Neither calculated nor measured, every value below is a machine-learned model's estimate of what the named method would find. Some random noise has been added.

Modelling the scandium-zinc pair ($\mathrm{Sc_{i}}$–$\mathrm{Zn_{i}}$) in hexagonal La$_{2}$O$_{3}$ with surrogate HSE06 hybrid DFT, one finds that the pair binding energy (energy released on pairing) for neutral pair from neutral constituents is 0.7 eV.
For the binding energy (positive if they attract) (between neutral defects) of a complex of the niobium interstitial and aluminum-site silicon in theta-alumina, surrogate HSE06 hybrid DFT yields 0.16 eV.
The short answer is that the surrogate HSE06 hybrid DFT pair binding energy (> 0 is attractive) for neutral defects for a defect pair of substitutional sulfur on the oxygen site and substitutional silver on the nitrogen site in sinoite (Si2N2O) is -0.1 eV.
Modelling a Si-on-O substitution paired with Mn at an interstitial site in anatase TiO2 (I41/amd) with surrogate HSE06 hybrid DFT, one finds that the pair binding energy (isolated defects minus complex) for neutral defects is about 1.48 eV.
The predicted binding energy (positive if they attract) (between neutral defects) for a nearest-neighbor Si_S–N_S pair in tungstenite (WS2) (No. 194), using surrogate HSE06 hybrid DFT, is about 0.4 eV.
The surrogate HSE06 hybrid DFT number for the binding energy (positive if they attract) (between neutral defects) of a Na–Zr defect pair (Na_Ga–Zrᵢ) in InGaZnO₄ (P2/m, chemically ordered alloy) is 6.3 eV.
[surrogate HSE06 hybrid DFT] The binding energy of the complex (neutral pair from neutral constituents, positive = bound) for the scandium-arsenic pair (Sc_i–As_O) in sinoite (disilicon dinitride oxide) is 4.8 eV.
Density functional theory with surrogate HSE06 hybrid DFT puts the E$_{b}$ for neutral pair from neutral constituents (isolated defects minus complex) for the Te-Au pair (Te$_{O}$–Au$_{Ti}$) in anatase titanium dioxide (I4$_{1}$/amd, tetragonal) at about 2.5 eV.
According to surrogate HSE06 hybrid DFT, the binding energy Eb (positive means attraction) for neutral pair from neutral constituents for C on P's site next to Si on P's site in zinc-blende GaP (F-43m) equals 0.3 eV.
Result for Pd on C's site next to interstitial Co in C (Fd-3m), surrogate HSE06 hybrid DFT level, binding energy of the complex (positive = bound) for neutral pair from neutral constituents: 5.6 eV.
This section concerns a ruthenium–phosphorus defect pair (Ru(Cu)–P(O)) in cuprite (Cu₂O), whose association energy for neutral defects (energy released on pairing) in surrogate HSE06 hybrid DFT is about 1.5 eV.
